Compound  Space group  Case  Functional  Result
Sc2B4WO12  #148  temperature: 300  ML-r²SCAN  r2SCAN-BTE orientationally averaged lattice thermal conductivity at 300 K in the isotopically pure limit 6.7 W/(m·K)
Be2OS  I-42d  -  ML-r²SCAN  r2SCAN-BTE orientationally averaged lattice thermal conductivity at 300 K in the isotopically pure limit 79 W/(m·K)
MgSc2ON2  #11  T = 300 K  ML-r²SCAN  monoisotopic lattice thermal conductivity 12.2 W/(m·K)
Cu2CdSnTe3S  #8  -  ML-r2SCAN+rVV10  r2SCAN-BTE orientationally averaged lattice thermal conductivity at 300 K in the isotopically pure limit 4.2 W/(m·K)
SrCaO2  #12  T = 300 K  ML-r²SCAN  monoisotopic lattice thermal conductivity 7.2 W/(m·K)
Sc2AlSb3O12  #14  temperature: 300  ML-r2SCAN+rVV10  r2SCAN-BTE orientationally averaged lattice thermal conductivity at 300 K in the isotopically pure limit 15.3 W/(m·K)
K3Y3Sc3TaO13  #2  T = 300 K  ML-r²SCAN  monoisotopic lattice thermal conductivity 4.4 W/(m·K)
sidorenkite (Na3Mn(CO3)(PO4))  -  T = 300 K  ML-r²SCAN  monoisotopic lattice thermal conductivity 1.41 W/(m·K)
NiGa2S4  P-3m1  at 300 K  ML-r2SCAN+rVV10  monoisotopic lattice thermal conductivity 19.5 W/(m·K)
Fe(NH3)2C2O4  #15  T = 300 K  ML-r2SCAN+U  monoisotopic lattice thermal conductivity 1.71 W/(m·K)
Ag4Bi2S5  #52  T = 300 K  ML-r²SCAN  monoisotopic lattice thermal conductivity 0.42 W/(m·K)
ZnCdSiGeW2N8  #82  temperature: 300  ML-r²SCAN  r2SCAN-BTE orientationally averaged lattice thermal conductivity at 300 K in the isotopically pure limit 18.8 W/(m·K)
MoZnS4  #66  temperature: 300  ML-r2SCAN+rVV10  r2SCAN-BTE orientationally averaged lattice thermal conductivity at 300 K in the isotopically pure limit 8.7 W/(m·K)
ZnSbO4  #4  T = 300 K  ML-r2SCAN+rVV10  monoisotopic lattice thermal conductivity 6.8 W/(m·K)
UO2Br  #63  temperature: 300  ML-r²SCAN  r2SCAN-BTE orientationally averaged lattice thermal conductivity at 300 K in the isotopically pure limit 5.7 W/(m·K)
Ra12Cu2S10O7  #31  T = 300 K  ML-r²SCAN  monoisotopic lattice thermal conductivity 0.93 W/(m·K)
BaSr3Sn3PbO12  #164  T = 300 K  ML-r²SCAN  monoisotopic lattice thermal conductivity 3.21 W/(m·K)
Li2CuNbSe2S2  #35  T = 300 K  ML-r2SCAN+rVV10  monoisotopic lattice thermal conductivity 4.4 W/(m·K)
SrZnOSe  #186  -  ML-r2SCAN+rVV10  r2SCAN-BTE orientationally averaged lattice thermal conductivity at 300 K in the isotopically pure limit 5.5 W/(m·K)
V3CrBO10  #162  T = 300 K  ML-r2SCAN+U  monoisotopic lattice thermal conductivity 13.1 W/(m·K)
Mg2TiGeO6  #166  -  ML-r2SCAN+rVV10  r2SCAN-BTE orientationally averaged lattice thermal conductivity at 300 K in the isotopically pure limit 10.3 W/(m·K)
CuAsS3  #148  T = 300 K  ML-r2SCAN+rVV10  monoisotopic lattice thermal conductivity 5.9 W/(m·K)
Na6Sc5Se7S7  #2  T = 300 K  ML-r2SCAN+rVV10  monoisotopic lattice thermal conductivity 1.49 W/(m·K)
Bi2GeSe5  #14  T = 300 K  ML-r2SCAN+rVV10  monoisotopic lattice thermal conductivity 0.53 W/(m·K)